Properties predicted by machine learning for possibly hypothetical materials (not calculations)

Q: What does ML-r2SCAN give for Zn5Sn6Pt9 (space group P1)?
A: The ratio of bulk modulus to shear modulus is 3.43.

Task: estimate the ML-r2SCAN+rVV10 result for P63/mcm Hf5Si3(0001) on Pm-3n V3Si(100).
Answer: d_min (film–substrate) 2.43 Å